These calculated values have been blurred a little, so none is exact.

Evaluating the Em along [0 0 1] for the P–vacancy pair moving on the N sublattice in hexagonal silicon nitride (P63/m, β-phase, +1 charge state) (remark: At the highest saddle the closed shell isn't the lowest electronic state) with approximate HSE06 hybrid DFT gives 4.55 eV.
Note that the approximate r2SCAN meta-GGA (0 0 1) in-plane migration barrier for migration of the N interstitial in tetragonal titanium dioxide (I41/amd, anatase, -1 charge state) is 1.96 eV.
We consider Si migration by the vacancy mechanism in AlAs (F-43m, zinc-blende, on Al's site, paired with a vacancy of Al, charge -2), for which the approximate r2SCAN meta-GGA three-dimensional migration energy is 2.26 eV.
The short answer is that the approximate HSE06 hybrid DFT three-dimensional migration energy for migration of the Ag interstitial in cubic boron arsenide (F-43m, zinc-blende, +1 charge state) is 0.88 eV.
If you need the three-dimensional migration energy for migration of the Li interstitial in tetragonal strontium titanate (I4/mcm, tetragonal, +1 charge state), approximate r2SCAN meta-GGA gives 1.07 eV.
If you need the three-dimensional migration energy for migration of the C interstitial in rhombohedral alumina (R-3c, corundum, +4 charge state) (remark: r2SCAN's barrier changed by +0.65 eV from the smaller supercell to the larger, so it may not be converged in the cell's size), approximate HSE06 hybrid DFT gives about 4.08 eV.
If approximate HSE06 hybrid DFT is used for the Al–vacancy pair moving on the Si sublattice in cubic silicon carbide (F-43m, 3C, -2 charge state, unpaired electrons: 3) (remark: The lowest form has the vacancy as far from the guest as the definition allows, so they may repel, and be kept together only by the definition; If the spin changes on the way, to 1 unpaired electrons, the barrier in r2SCAN could be as low as 3.68 eV; If the spin changes on the way, to 1 unpaired electrons, the barrier in HSE06 could be as low as 3.61 eV), the resulting three-dimensional migration energy is 4.32 eV.
Method: approximate r2SCAN meta-GGA; property: three-dimensional migration energy; structure: migration of the As interstitial in cubic zinc telluride (F-43m, zinc-blende, -1 charge state); value: 0.64 eV.
We report the approximate r2SCAN meta-GGA (0 0 1) in-plane migration barrier for migration of the Si interstitial in tetragonal As2 Ga1 In1 (P-4m2, ordered zinc-blende, +2 charge state) as 0.6 eV.
Turning to the Pd–vacancy pair moving on the Ti sublattice in cubic titanium carbide (Fm-3m, rock-salt) (remark: The search reached its limit of time before it had tried every likely hop, so a lower path is likelier than usual; The C atoms round a vacancy of Ti can bond to each other in many ways, of which a search meets only some), the approximate r2SCAN meta-GGA three-dimensional migration energy amounts to about 6.47 eV.
This section concerns Mn migration by the interstitial mechanism in C (Fd-3m, diamond-cubic, charge 0, unpaired electrons: 1) (remark: If the spin changes on the way, to 3 unpaired electrons, the barrier in r2SCAN could be as low as 1.38 eV; If the spin changes on the way, to 3 unpaired electrons, the barrier in HSE06 could be as low as 0.82 eV), whose three-dimensional migration energy in approximate r2SCAN meta-GGA is 1.99 eV.
What does approximate HSE06 hybrid DFT give for the (0 0 1) in-plane migration barrier of migration of the S interstitial in hexagonal aluminum nitride (P63mc, wurtzite, -2 charge state) (remark: r2SCAN's barrier changed by +0.35 eV from the smaller supercell to the larger, so it may not be converged in the cell's size)? 0.7 eV.
For reference, the approximate r2SCAN meta-GGA (1 0 0) in-plane migration barrier for N migration by the interstitial mechanism in ZrO2 (P21/c, monoclinic, charge -3) (remark: The r2SCAN search in 96 sites also met a path whose top is at only about 1.2 eV) is about 2.52 eV.
This section concerns migration of the Au interstitial in hexagonal boron nitride (P63/mmc, hexagonal, +1 charge state), whose (0 0 1) in-plane migration barrier in approximate HSE06 hybrid DFT is about 0.26 eV.
In approximate r2SCAN meta-GGA, the three-dimensional migration energy associated with the Au–vacancy pair moving on the W sublattice in cubic tungsten (Im-3m, bcc) is about 2.61 eV.
